Crystal & Symmetry & Case & Method & Result \\
\hline
Cu7Sc & Fm-3m & (111)-oriented surface & ML-RPBE & DFT (RPBE) adsorption energy for O* -0.94 eV \\
Rh & Fm-3m & (111) surface & an ML model of the study of adsorption in HSE06 (starting from r2SCAN's structures) & H adsorption energy (HSE06) -0.69 eV \\
TiFeBi2O6 & P21/c & (010)-oriented surface & ML-DFT (r2SCAN) & H2O adsorption energy (r2SCAN) -0.85 eV \\
InGeP & Pmn21 & (110)-oriented surface & ML-RPBE & DFT (RPBE) adsorption energy for S* -0.23 eV \\
YNO4 & I41/amd & (100)-oriented surface & ML-RPBE & ΔE_ads(CO) at the RPBE level -0.21 eV \\
Sn9NiCu2Nb6 & P3 & (0001)-oriented surface & ML-RPBE & DFT (RPBE) adsorption energy for N* -0.27 eV \\
Hf3TaB4 & Pm-3m & (111) surface & an ML model of the study of adsorption in HSE06+D4 (starting from r2SCAN's structures) & energy of adsorption of hydrogen from D4-corrected HSE06 -1.33 eV \\
NaCdSb & Pbca & (011) surface & ML-RPBE & DFT (RPBE) adsorption energy for H* 0.73 eV \\
Zr2BN & R-3m & (01-18)-oriented surface & ML-RPBE & DFT (RPBE) adsorption energy for C* 1.29 eV \\
Au2Ag3Sb & P-62m & (30-32)-oriented surface & an ML model of the study of adsorption in HSE06 (starting from r2SCAN's structures) & OH adsorption energy (HSE06) 0.68 eV \\
copper germanide (Cu3Ge) & P321 & (10-10)-oriented surface & an ML model of the study of adsorption in HSE06+D4 (starting from r2SCAN's structures) & energy of adsorption of sulfur from D4-corrected HSE06 -1.09 eV \\
CaLiP & Imm2 & (010)-oriented surface & an ML model of the study of adsorption in HSE06+D4 (starting from r2SCAN+rVV10's structures) & energy of adsorption of hydrogen from D4-corrected HSE06 0.19 eV \\
triiron silicide (Fe3Si) & Cmcm & (110)-oriented surface & ML-BEEF-vdW, on RPBE's structures & H adsorption energy (BEEF-vdW) -0.47 eV \\
Al2Pd8Sb & C2/m & (51-1)-oriented surface & an ML model of the study of adsorption in HSE06+D4 (starting from r2SCAN's structures) & energy of adsorption of sulfur from D4-corrected HSE06 -1.45 eV \\
Hf3GaN2 & P63/mmc & (11-20)-oriented surface & ML-RPBE & DFT (RPBE) adsorption energy for O* -2.38 eV \\
Pd4CaGe2 & P42/mnm & (211)-oriented surface & ML-RPBE & ΔE_ads(CH3) at the RPBE level 0.84 eV \\
BiTi2LaO7 & P-1 & (1-10)-oriented surface & an ML model of the study of adsorption in HSE06+D4 (starting from r2SCAN's structures) & HSE06-D4 adsorption energy of OH 1.57 eV \\
Ni2Cu2Mg3Pd & I-42d & (310) surface & an ML model of the study of adsorption in HSE06 (starting from r2SCAN+rVV10's structures) & S adsorption energy (HSE06) -2.25 eV \\
Au7Pd2Mg2 & Immm & (101)-oriented surface & an ML model of the study of adsorption in HSE06+D4 (starting from r2SCAN's structures) & HSE06-D4 adsorption energy of OH -0.01 eV \\
Rh56Ni7La & Fm-3m & (111)-oriented surface & ML-RPBE & DFT (RPBE) adsorption energy for H* -0.55 eV \\
In2Sc3 & R-3m & (01-12)-oriented surface & ML-DFT (r2SCAN) & DFT-r2SCAN adsorption energy of atomic hydrogen -1.11 eV \\
Ta5HfN6 & P-62m & (10-11)-oriented surface & an ML model of the study of adsorption in HSE06+D4 (starting from r2SCAN's structures) & HSE06-D4 adsorption energy of OH -2.31 eV \\
HfY2Tl2Se6 & C2/m & (001)-oriented surface & ML-DFT (r2SCAN) & DFT-r2SCAN adsorption energy of atomic oxygen 1.56 eV \\
Ti4Ta2C3As3 & C2/c & (10-1) surface & an ML model of the study of adsorption in HSE06 (starting from r2SCAN's structures) & O adsorption energy (HSE06) -0.51 eV \\
AgFr5Sb2 & R-3m & (10-11)-oriented surface & an ML model of the study of adsorption in HSE06+D4 (starting from r2SCAN+rVV10's structures) & HSE06-D4 adsorption energy of CO -0.41 eV \\
Ni6Ca2Sb & C2/m & (001)-oriented surface & an ML model of the study of adsorption in HSE06 (starting from r2SCAN's structures) & H adsorption energy (HSE06) -0.89 eV \\
InPdIr & Pnma & (101) surface & ML-DFT (r2SCAN) & DFT-r2SCAN adsorption energy of atomic hydrogen -0.66 eV \\
SrGe2 & R-3m & (10-17) surface & an ML model of the study of adsorption in HSE06 (starting from r2SCAN's structures) & H adsorption energy (HSE06) -0.36 eV \\
Mn3GeIr2 & P-3 & (0001)-oriented surface & ML-DFT (r2SCAN) & DFT-r2SCAN adsorption energy of atomic hydrogen -0.56 eV \\
InCa3N3 & P63/m & (0001)-oriented surface & an ML model of the study of adsorption in HSE06 (starting from r2SCAN's structures) & CO adsorption energy (HSE06) -1.23 eV \\
Pd3La2 & Cmce & (311)-oriented surface & ML-RPBE & DFT (RPBE) adsorption energy for H* -0.44 eV \\
Ga2Cu2Y & I4/mmm & (112)-oriented surface & an ML model of the study of adsorption in HSE06+D4 (starting from r2SCAN's structures) & HSE06-D4 adsorption energy of CH3 0.33 eV \\